A fitted model's guesses:

Calculations on YZr4Ni5 (P4/mmm) with ML-r2SCAN meta-GGA yield a lateral contraction ratio ν of 0.358.
Calculations on Pb4OF6 (P2_12_12_1) with ML-r2SCAN meta-GGA yield a lateral contraction ratio ν of 0.294.
Calculations on Ca2Ni3BeAs4 (P-4m2) with ML-r2SCAN meta-GGA yield a lateral contraction ratio ν of 0.309.
With ML-r2SCAN meta-GGA, we obtain for Ge9O3N10 (P-3) a lateral contraction ratio ν of 0.261.
Calculations on Ca3HfO5 (R3m) with ML-r2SCAN meta-GGA yield a lateral contraction ratio ν of 0.307.
Calculations on Sr2MgGa3Ge4 (P-4m2) with ML-r2SCAN meta-GGA yield a lateral contraction ratio ν of 0.334.
With ML-r2SCAN meta-GGA, we obtain for La2AgZn (R-3m) a lateral contraction ratio ν of 0.333.
Calculations on Mn2TiS6 (C2/m) with ML-r2SCAN+rVV10 yield a lateral contraction ratio ν of 0.254.
With ML-r2SCAN meta-GGA, we obtain for Sc3MoMn8 (P1) a lateral contraction ratio ν of 0.156.
With ML-r2SCAN meta-GGA, we obtain for Mg3ZnCr2 (Cmmm) a lateral contraction ratio ν of 0.232.
Calculations on BaAuRh (P-6m2) with ML-r2SCAN meta-GGA yield a lateral contraction ratio ν of 0.335.
Calculations on Ca2NiPt (P21/m) with ML-r2SCAN meta-GGA yield a lateral contraction ratio ν of 0.287.
Calculations on SrLaPt2P2 (P-3m1) with ML-r2SCAN meta-GGA yield a lateral contraction ratio ν of 0.303.
With ML-r2SCAN meta-GGA, we obtain for BeGa2N2 (P3m1) a lateral contraction ratio ν of 0.242.
Calculations on C2H7CuN6B (P2_1/c) with ML-r2SCAN+rVV10 yield a lateral contraction ratio ν of 0.305.
Calculations on La2ZnIr3Sb4 (P-4m2) with ML-r2SCAN meta-GGA yield a lateral contraction ratio ν of 0.377.
With ML-r2SCAN meta-GGA, we obtain for CaLa6Rh4 (P1) a lateral contraction ratio ν of 0.358.
Calculations on Hf6RhI14 (P3) with ML-r2SCAN meta-GGA yield a lateral contraction ratio ν of 0.213.
With ML-r2SCAN meta-GGA, we obtain for CrMnIrSr (F-43m) a lateral contraction ratio ν of 0.307.
Calculations on Mg3B3Ru9Pt (Pm-3m) with ML-r2SCAN meta-GGA yield a lateral contraction ratio ν of 0.288.
With ML-r2SCAN+rVV10, we obtain for Y4MnP3 (Cmmm) a lateral contraction ratio ν of 0.233.
Calculations on LaHf2Ti3N6 (C2/m) with ML-r2SCAN meta-GGA yield a lateral contraction ratio ν of 0.243.
Calculations on In3Ga3Ag2Te4As4 (C2/c) with ML-r2SCAN+rVV10 yield a lateral contraction ratio ν of 0.317.
With ML-r2SCAN+rVV10, we obtain for Mn(CH4N2S)2(SCN)2 (P-1) a lateral contraction ratio ν of 0.292.